However they are worded, all statements below give machine-learned estimates of the named method's results, not calculations or measurements. Some random noise has been added.

ML-HSE06 | the Y–Mn complex (Y_Si–Mn_Si) in zinc-blende Si0.5Ge0.5 (F-43m, ordered mixed crystal) | E_b (neutral defects, > 0 is attractive) | 0.9 eV
The binding energy of the added interstitial that ML-HSE06 assigns to a monovacancy with two Al substituted in its first shell in diamond-cubic Ge with the Ni interstitial attached (remark: all defects neutral) is 2.74 eV.
With exchange and correlation described by ML-HSE06, the binding energy (energy released on pairing) for neutral defects for the Sc$_\text{i}$–Ba$_\text{Si}$ complex in zinc-blende Si$_{0.5}$Ge$_{0.5}$ (modeled as an ordered alloy) is about 3.0 eV.
Method: ML-HSE06; property: neutral-interstitial binding energy; structure: a single H interstitial trapped by a dopant-vacancy complex of composition S4V in diamond-cubic germanium; value: 1.7 eV.
Density functional theory with ML-HSE06 puts the binding energy (positive if they attract) (between neutral defects) for substitutional silver paired with substitutional rhenium (Ag_Si–Re_Si) in Si-I at about 0.12 eV.
